Formula & Space group & Case & Functional & Remark & Defect formation energy with E$_F$ halfway between the VBM and CBM [eV] \\
\hline
CsAs$_2$Se$_3$ & Pnma, orthorhombic & H$_{\mathrm{i}}$, in the growth that favours it most & ML-r²SCAN+rVV10 with HSE06 band edges & further charges may be stable & 1.33 \\